monolayer BiOBr on TiC(100) by ML-r²SCAN+rVV10 with HSE06 band edges (remark: this method failed a lab check) → Schottky barrier Φn -0.20 eV
monolayer SnSe on RuO2(110) by ML-r²SCAN+rVV10 with HSE06 band edges (remark: this method failed a lab check) → Schottky barrier Φn 0.99 eV
monolayer ZrNCl on TiTe2 by ML-r²SCAN+rVV10 with HSE06 band edges (remark: this method failed a lab check) → Schottky barrier Φn 0.38 eV
ruthenium(10-11)/1L platinum ditelluride junction by ML-r²SCAN+rVV10 with HSE06 band edges (remark: this method failed a lab check) → Schottky barrier Φn 1.07 eV
monolayer MoSi2N4 on ZrC(100) by ML-r²SCAN+rVV10 with HSE06 band edges (remark: this method failed a lab check) → Schottky barrier Φn 0.18 eV
ruthenium(11-20)/1L arsenene junction by ML-r²SCAN+rVV10 with HSE06 band edges (remark: this method failed a lab check) → Schottky barrier Φn 1.05 eV
monolayer SnS2 on Y(0001) by ML-r²SCAN+rVV10 with HSE06 band edges (remark: this method failed a lab check) → Schottky barrier Φn 0.74 eV
monolayer ZrS2 on ZrTe2 by ML-r²SCAN+rVV10 with HSE06 band edges (remark: this method failed a lab check) → Schottky barrier Φn 0.27 eV
iridium(110)/1L bismuth oxybromide junction by ML-r²SCAN+rVV10 with HSE06 band edges (remark: this method failed a lab check) → Schottky barrier Φn -0.42 eV
silver(100)/1L bismuth oxyiodide junction by ML-r²SCAN+rVV10 with HSE06 band edges (remark: this method failed a lab check) → Schottky barrier Φn -0.57 eV
HfSiS/1L palladium disulfide junction by ML-r²SCAN+rVV10 with HSE06 band edges (remark: this method failed a lab check) → Schottky barrier Φn 0.76 eV
scandium(0001)/1L palladium disulfide junction by ML-r²SCAN+rVV10 with HSE06 band edges (remark: this method failed a lab check) → Schottky barrier Φn 1.25 eV